The (113) surface of AgWSi (space group P4/mmm) was studied in an ML model of the study of adsorption in HSE06+D4 (starting from r2SCAN's structures), where its O adsorption energy (HSE06+D4) equals -1.10 eV.